- SrMg2In2 [P21/m]: ML-DFT-PBEsol electrical resistivity at 300 K 24 μΩ·cm
- Ga1 Mn2 Sn1 [No. 194]: ML-PBEsol + spin-orbit coupling electrical resistivity at 300 K 45 μΩ·cm